Estimates, from a fitted model

# ML-estimated bulk modulus K [GPa]; ML-estimated Debye temperature θ_D [K]; ML-estimated formation enthalpy [eV/atom]
Zn2W intermetallic (space group P6222, no. 180), 170 356 0.04
YSi2PO8, 153 636 -3.24
Ho2W2O7, 178 405 -2.92
Zn0.6Co0.4Se (zinc cobalt selenide), 57 248 -0.62
Mo3Cd6.27Te0.73 (molybdenum cadmium telluride), 92 227 0.10
CuBiS0.75Cr0.25O, 85 231 -0.78
Ni0.55Fe0.45O (nickel iron oxide), 166 492 -1.37
SrCd7O12, 119 325 -1.17
ScSnRu intermetallic, 129 329 -0.69
Rb2CeP2Se8, 18.1 157 -1.02
Hf0.8Zr0.2Zn2 intermetallic, 113 296 -0.34
SnZnS (tin zinc sulfide) (space group Pca21, no. 29), 54 270 -0.55
PbS3Si, 31.1 214 -0.73
ZrSb2TePt2, 124 244 -0.82
MnGeCr2, 117 479 -0.17
HoNi3B (holmium nickel boride), 156 372 -0.52
YMn3Ga4O12 (space group Im-3), 227 607 -2.41
Fe2H13Se6SCl2O11, 28.5 276 -0.87
Ga4CdTeS4Se4, 33.7 232 -0.72
LaGe12Ru4, 131 362 -0.35